Machine-learning estimates, not calculations

According to ML-HSE, Cl on Si's site next to H on Si's site in diamond cubic Si (Fd-3m) has an E$_b$ (positive if bound) for Fermi energy at the conduction band edge of 1.72 eV.
According to ML-estimated HSE, the vanadium interstitial complexed with O-site F in monoclinic hafnia (remark: shallow levels aren't counted) has a double donor level (+2/+1) above E$_v$ of 3.71 eV.
At the estimated HSE level, the Cu interstitial complexed with C-site O in 4H-silicon carbide shows an E$_b$ (positive if bound) for Fermi energy at the conduction band edge of 1.31 eV.